# Surrogate-model predictions

Crystal  Symmetry  Case  Theory  Result
Ca2AlMoO6  P-1  (010) surface, from the bulk band edges  ML-r²SCAN+U  VBM depth below vacuum 4.7 eV
(11-23) OsTc5N3 surface  R3m  -  ML-r²SCAN  surface energy per unit area 2.6 J m-2